Surrogate-model predictions

Im-3m Ta(100) grown on Cc Ga2Se3(010) / surrogate r²SCAN+rVV10 (remark: this method failed a lab check: work of separation) / work of separation 2.6 J/m²
P63/mmc TiSe(10-10) grown on P-6m2 TaN(10-10) / surrogate r²SCAN+rVV10 / work of separation 0.69 J/m²
Pm-3m Cu3Au(100) grown on P-4m2 InGaAs2(001) [zincblende (100)] / surrogate r²SCAN+rVV10 (remark: this method failed a lab check: work of separation) / work of separation 1.88 J/m²
Bi(0001) deposited on OsO2(110) (rutile type) / surrogate r²SCAN+rVV10 (remark: this method has passed no lab check, and failed one on pairs that react) / work of separation 0.98 J/m²
I4/mmm Hf3Te2(001) grown on Fm-3m ThP(100) / surrogate r²SCAN+rVV10 / work of separation 0.68 J/m²
P-6m2 TaN(10-10) grown on Im-3m V(110) / surrogate r²SCAN+rVV10 / work of separation 4.72 J/m²
Fm-3m Yb(100) grown on P4/nmm Ba2OTe(001) / surrogate r²SCAN+rVV10 (remark: this method failed a lab check: work of separation) / work of separation 0.54 J/m²
Fm-3m ZrB12(111) grown on P42/mnm RuO2(101) / surrogate r²SCAN+rVV10 / work of separation 3.84 J/m²
R3m NiS(11-20) on Pm-3m TiIr3(110) / surrogate r²SCAN+rVV10 / work of separation 2.97 J/m²
P-6m2 MoP(10-11) on P63mc KSnAs(10-10) / surrogate r²SCAN+rVV10 (remark: this method failed a lab check: work of separation) / work of separation 1.32 J/m²
I-4 Ni3P(110) grown on P63/mcm Y5Ge3(10-10) / surrogate r²SCAN+rVV10 / work of separation 2.87 J/m²
Fdd2 PdF4(110) on P63/mmc WSe2(0001) / surrogate r²SCAN+rVV10 / work of separation 0.54 J/m²